ML-DD-RSH-CAM gives O_i in V4Ta4Ba5C3O31 (P-1, #2) (remark: further charges may be stable) an ε(0/+1) − E_v of 2.56 eV.
ML-DFT-HSE06 gives C on O's site in LiTaO3 (R3c) (remark: further charges may be stable) an ε(0/+1) − E_v of 3.54 eV.
ML-r2SCAN with HSE06 band edges gives Si_B in BP (P63mc, #186) (remark: further charges may be stable) an ε(0/+1) − E_v of 1.65 eV.
ML-DFT-HSE06 gives Al_Cu in Al2AuCuSe4 (I-42m, #121) (remark: further charges may be stable) an ε(0/+1) − E_v of 1.33 eV.
ML-r2SCAN with HSE06 band edges gives Bi_i in Bi2CaF8 (I4/mmm, #139) (remark: further charges may be stable) an ε(0/+1) − E_v of 4.42 eV.
ML-DFT-HSE06 predicts that Te_As in IrAs3 (Im-3, #204) (remark: further charges may be stable) has an ε(0/+1) − E_v of 0.36 eV.
ML-r2SCAN with HSE06 band edges predicts that Zn_Ga in Al2GaN3 (Cc, #9) (remark: further charges may be stable) has an ε(0/+1) − E_v of 0.34 eV.
ML-r2SCAN with HSE06 band edges gives interstitial Cu in In2O3 (Pbcn) (remark: further charges may be stable) an ε(0/+1) − E_v of 2.56 eV.
ML-r2SCAN with HSE06 band edges gives Ga_Zn in Ga2ZnGeAs4 (I-42m, #121) (remark: further charges may be stable) an ε(0/+1) − E_v of 1.15 eV.
ML-DD-RSH-CAM gives interstitial H in SrHfS3 (R3c) (remark: further charges may be stable) an ε(0/+1) − E_v of 2.51 eV.
ML-DFT-HSE06 predicts that Cr on Te's site in CaCu2Te2 (R-3m) (remark: further charges may be stable) has an ε(0/+1) − E_v of 0.01 eV.
ML-DFT-HSE06 gives Ba on K's site in KNaTe (Pnma) (remark: further charges may be stable) an ε(0/+1) − E_v of 2.88 eV.
ML-DFT-HSE06 predicts that Se_i in CdSe (P63mc, #186) (remark: further charges may be stable) has an ε(0/+1) − E_v of 0.38 eV.
ML-DFT-HSE06 predicts that P_O in MgSO4 (Cmcm, #63) (remark: further charges may be stable) has an ε(0/+1) − E_v of 3.34 eV.
ML-r2SCAN+rVV10 with HSE06 band edges gives O_P in ordered InAs0.5P0.5 (P-4m2, #115) (remark: further charges may be stable) an ε(0/+1) − E_v of 0.84 eV.
ML-DFT-HSE06 gives O_i in SeI2O6 (C2/c, #15) (remark: further charges may be stable) an ε(0/+1) − E_v of 0.94 eV.